{"compound": "TePd2Ge2", "space_group": "I4/mmm, tetragonal", "system": "(102)-oriented surface", "method": "ML-DFT (r2SCAN)", "surface energy per unit area [J/m^2]": 0.51}
{"compound": "CaGa4O7", "space_group": "P6_3/m, hexagonal", "system": "(10-10)-oriented surface", "method": "ML-DFT (r2SCAN)", "surface energy per unit area [J/m^2]": 1.19}
{"compound": "LaAuTe2", "space_group": "R-3m, rhombohedral", "system": "(0001)-oriented surface", "method": "ML-r2SCAN+rVV10", "surface energy per unit area [J/m^2]": 0.20}
{"compound": "Zr5In3N", "space_group": "P6_3/mcm, hexagonal", "system": "(11-21)-oriented surface", "method": "ML-DFT (r2SCAN)", "surface energy per unit area [J/m^2]": 1.62}
{"compound": "H20C11N2O4", "space_group": "P-1", "system": "(100) surface", "method": "ML-r2SCAN+rVV10", "surface energy per unit area [J/m^2]": 0.14}
{"compound": "calcium metaphosphate", "space_group": "P-31m, trigonal", "system": "(2-1-12)-oriented surface", "method": "ML-r2SCAN+rVV10", "surface energy per unit area [J/m^2]": 0.93}
{"compound": "ZnTaO3", "space_group": "P-31m, trigonal", "system": "(10-11)-oriented surface", "method": "ML-DFT (r2SCAN)", "surface energy per unit area [J/m^2]": 0.49}
{"compound": "C9H14F6N3P", "space_group": "P-1", "system": "(1-11) surface", "method": "ML-r2SCAN+rVV10", "surface energy per unit area [J/m^2]": 0.14}
{"compound": "ZrRh2Pd", "space_group": "P4/mmm, tetragonal", "system": "(110)-oriented surface", "method": "ML-DFT (r2SCAN)", "surface energy per unit area [J/m^2]": 2.32}
{"compound": "Ta6SrN7", "space_group": "P-62m, hexagonal", "system": "(11-21)-oriented surface", "method": "ML-DFT (r2SCAN)", "surface energy per unit area [J/m^2]": 1.99}
{"compound": "Sc5Al2", "space_group": "R-3m, rhombohedral", "system": "(0001)-oriented surface", "method": "ML-DFT (r2SCAN)", "surface energy per unit area [J/m^2]": 1.36}
{"compound": "Cu4GdNbO8", "space_group": "Cmmm, orthorhombic", "system": "(010)-oriented surface", "method": "ML-DFT (r2SCAN)", "surface energy per unit area [J/m^2]": 0.81}
{"compound": "CaSi4O9", "space_group": "C2, monoclinic", "system": "(001)-oriented surface", "method": "ML-DFT (r2SCAN)", "surface energy per unit area [J/m^2]": 1.52}
{"compound": "Ca3Mg2Zn2", "space_group": "C2/m, monoclinic", "system": "(010)-oriented surface", "method": "ML-DFT (r2SCAN)", "surface energy per unit area [J/m^2]": 0.71}
{"compound": "ScWN3", "space_group": "R3c, rhombohedral", "system": "(01-15)-oriented surface", "method": "ML-DFT (r2SCAN)", "surface energy per unit area [J/m^2]": 1.64}
{"compound": "SrTi(BO3)2", "space_group": "R-3, rhombohedral", "system": "(10-14)-oriented surface", "method": "ML-r2SCAN+rVV10", "surface energy per unit area [J/m^2]": 0.84}
{"compound": "LaRh2Zn2B", "space_group": "P4/mmm, tetragonal", "system": "(114)-oriented surface", "method": "ML-DFT (r2SCAN)", "surface energy per unit area [J/m^2]": 1.56}
{"compound": "Na2GaZnGe4", "space_group": "P2_1, monoclinic", "system": "(001)-oriented surface", "method": "ML-DFT (r2SCAN)", "surface energy per unit area [J/m^2]": 0.65}
{"compound": "Li2V3Ni3SnO11", "space_group": "P213", "system": "(201) surface", "method": "ML-r2SCAN+U+rVV10", "surface energy per unit area [J/m^2]": 1.40}
{"compound": "Ba2AcRhF10", "space_group": "P21/c", "system": "(10-2) surface", "method": "ML-DFT (r2SCAN)", "surface energy per unit area [J/m^2]": 0.48}
{"compound": "Ti8GaGe2", "space_group": "C2/m", "system": "(31-2) surface", "method": "ML-DFT (r2SCAN)", "surface energy per unit area [J/m^2]": 1.86}
{"compound": "K2SbBr5", "space_group": "C2, monoclinic", "system": "(101)-oriented surface", "method": "ML-r2SCAN+rVV10", "surface energy per unit area [J/m^2]": 0.18}
{"compound": "Mg9In2GaSe12", "space_group": "Cm, monoclinic", "system": "(100)-oriented surface", "method": "ML-DFT (r2SCAN)", "surface energy per unit area [J/m^2]": 0.36}
{"compound": "Y2Pt2O7", "space_group": "Fd-3m", "system": "(331) surface", "method": "ML-DFT (r2SCAN)", "surface energy per unit area [J/m^2]": 1.95}